Approximate values from a learned model for materials that may not exist

Compound  Symmetry  Functional  Birefringence Δn at long wavelengths
CaSeO4  P1  ML-r2SCAN shifted to the HSE06 gap  0.051